Surrogate-model predictions

ML-estimated HSE06 predicts that Br replacing an O atom paired with S on the O site in HfZrO4 [Pc] (an ordered alloy) has a binding energy (positive if they attract) (Br_O(+1) + S_O(0) → Br_O–S_O(+1)) of 0.38 eV.
ML-estimated r2SCAN predicts that Co interstitial, q = +3 in θ-Al2O3 has a long-range migration barrier of 1.36 eV.
estimated HSE06 gives a complex of the N monovacancy and one Re atom in place of a host Si atom at nearest-neighbour separation in beta-Si3N4 [P63/m] (remark: shallow levels aren't counted) a (+1/0) level measured from the valence band maximum of 1.9 eV.
ML-estimated HSE06 gives interstitial Mn paired with interstitial vanadium in c-Si an association energy (positive if bound) for Mn<sub>i</sub><sup>0</sup> + vanadium<sub>i</sub><sup>1+</sup> → (Mn<sub>i</sub>–vanadium<sub>i</sub>)<sup>1+</sup> of 1.11 eV.
ML-estimated HSE06 gives one Fe atom in place of a host La atom in the first coordination shell of B at a site normally held by La in hexagonal La2O3 a complex binding energy, B_La(-2) + Fe_La(-2) → B_La–Fe_La(-4) of 0.33 eV.
surrogate HSE06 gives a complex of Sn on the In site and a Ti_Ga substitution in crystalline InGaZnO4, with Ga and Zn ordered in rows a binding energy (positive if they attract) (Fermi level at the conduction band's bottom) of -0.28 eV.
ML-predicted HSE06 gives a complex of chlorine in place of one oxygen atom and a sodium atom occupying a zirconium site in monoclinic ZrO2 a E_B (neutral) of 6.13 eV.
ML-predicted HSE06 predicts that W replacing a Ga atom paired with an extra, interstitial Li atom in ZB GaAs has a pair binding energy (W_Ga(0) + Li_i(+1) → W_Ga–Li_i(+1)) of 0.19 eV.
ML-estimated r2SCAN predicts that Ti_i, q = +2 in bulk 2H-WSe2 has a migration barrier of 1.5 eV.
estimated HSE06 gives Te on O's site next to interstitial F in rock-salt MgO (remark: shallow levels aren't counted) a 0/-1 level, VBM-referenced of 2.32 eV.
ML-predicted HSE06 gives a Cd_In substitution beside As replacing an In atom in zinc-blende InP [F-43m] a binding energy of the neutral pair of 1.28 eV.
ML-predicted HSE06 gives an extra Fe atom between lattice sites in the first coordination shell of an interstitial H atom in β-Ga2O3 a binding energy (positive if they attract) (Fe_i(+2) + H_i(+1) → Fe_i–H_i(+3)) of -0.6 eV.
surrogate r2SCAN gives migration of interstitial hafnium in CdTe [F-43m] (zinc-blende, charge +4) a rate-limiting migration barrier of 1.54 eV.
ML-estimated HSE06 gives an interstitial K atom as a nearest neighbour of a vacant Hf site in monoclinic HfO2 [P21/c] a binding energy (positive if they attract) (between neutral defects) of 6.07 eV.
ML-estimated HSE06 predicts that the nearest-neighbour configuration of a single Mn atom replacing B and substitutional P on the B site in hexagonal BN has a binding energy (attraction positive) for Mn_B(0) + P_B(+1) → Mn_B–P_B(+1) of 2.07 eV.
surrogate HSE06 predicts that Ti on C's site next to interstitial C in 4H-SiC [P63mc] has a E_B (neutral) of 1.3 eV.